Estimated by a model fitted to DFT

I4/mcm Pt3Ge(211) on R-3m NaN3(01-12) was studied in ML-predicted r²SCAN+rVV10 (remark: this method failed a lab check: work of separation), where its work of separation per unit area equals 0.62 J m⁻².
Pbcn W2C(111) on I-42m V3S(101) was studied in ML-predicted r²SCAN+rVV10, where its work of separation per unit area equals 4.51 J m⁻².
Within ML-predicted r²SCAN+rVV10, the trigonal Sm2O2S(0001)/tetragonal CaO2(001) interface is found to have a work of separation per unit area of 0.88 J m⁻².
Within ML-predicted r²SCAN+rVV10, the hexagonal Hf(10-10)/cubic RbF(100) interface (remark: this method failed a lab check: work of separation) is found to have a work of separation per unit area of 0.97 J m⁻².
the cubic BaMoO3(100)/tetragonal ThOS(001) interface was studied in ML-predicted r²SCAN+rVV10 (remark: this method failed a lab check: work of separation), where its work of separation per unit area equals 1.6 J m⁻².
the B2 LiTl(110)/cubic ZrO2(111) interface was studied in ML-predicted r²SCAN+rVV10 (remark: this method failed a lab check: work of separation), where its work of separation per unit area equals 0.79 J m⁻².
the cubic HoTe(100)/cubic ZrB12(100) interface was studied in ML-predicted r²SCAN+rVV10, where its work of separation per unit area equals 1.93 J m⁻².
Within ML-predicted r²SCAN+rVV10, the tetragonal Bi2OS2(001)/orthorhombic PtF4(100) interface is found to have a work of separation per unit area of 1.15 J m⁻².
the rhombohedral Ni3S2(10-11)/tetragonal MgF2(110) interface was studied in ML-predicted r²SCAN+rVV10 (remark: this method failed a lab check: work of separation), where its work of separation per unit area equals 0.34 J m⁻².
Within ML-predicted r²SCAN+rVV10, the cubic YH2(110)/tetragonal TaO2(100) interface is found to have a work of separation per unit area of 1.86 J m⁻².
the cubic MgAg(111)/rhombohedral PtTe(0001) interface was studied in ML-predicted r²SCAN+rVV10, where its work of separation per unit area equals 1.16 J m⁻².
I41md NbAs(001) on P63/mmc Na3Sb(0001) was studied in ML-predicted r²SCAN+rVV10 (remark: this method failed a lab check: work of separation), where its work of separation per unit area equals 1.17 J m⁻².
Within ML-predicted r²SCAN+rVV10, the monoclinic TaAs2(10-1)/TaN(10-10) (P-62m) interface is found to have a work of separation per unit area of 2.34 J m⁻².
the polar orthorhombic ZrO2(100)/tetragonal CaMoO4(001) interface was studied in ML-predicted r²SCAN+rVV10, where its work of separation per unit area equals 2.22 J m⁻².
the hexagonal Sr(10-10)/K2NiF4-type Ba2ZrS4(001) interface was studied in ML-predicted r²SCAN+rVV10 (remark: this method failed a lab check: work of separation), where its work of separation per unit area equals 0.81 J m⁻².
the NaCl-type ThP(100)/cubic LaS(100) interface was studied in ML-predicted r²SCAN+rVV10, where its work of separation per unit area equals 1.93 J m⁻².
Within ML-predicted r²SCAN+rVV10, the tetragonal BaHI(001)/cubic KBr(100) interface is found to have a work of separation per unit area of 0.24 J m⁻².
Within ML-predicted r²SCAN+rVV10, the hexagonal YB2(10-10)/cubic MgAu(110) interface is found to have a work of separation per unit area of 3.06 J m⁻².
Within ML-predicted r²SCAN+rVV10, the CoSi2(111)/TiAl(101) interface (remark: this method has passed no lab check, and failed one on pairs that react) is found to have an interface separation energy of 3.48 J m⁻².
Within ML-predicted r²SCAN+rVV10, the hexagonal TiB2(10-11)/hexagonal TaS2(0001) interface is found to have a work of separation per unit area of 1.64 J m⁻².
the AlB2-type ThNi2(10-10)/chalcopyrite CuInTe2(001) interface was studied in ML-predicted r²SCAN+rVV10 (remark: this method failed a lab check: work of separation), where its work of separation per unit area equals 2.41 J m⁻².
P63/mmc Ru(10-11) on F-43m BeS(110) was studied in ML-predicted r²SCAN+rVV10 (remark: this method failed a lab check: work of separation), where its work of separation per unit area equals 2.04 J m⁻².
Within ML-predicted r²SCAN+rVV10, the orthorhombic Sr2Ge(001)/monoclinic BiVO4(110) interface is found to have a work of separation per unit area of 1.56 J m⁻².
P-421c Pd4Se(001) on Pnma MoO3(100) was studied in ML-predicted r²SCAN+rVV10 (remark: this method failed a lab check: work of separation), where its work of separation per unit area equals 1.04 J m⁻².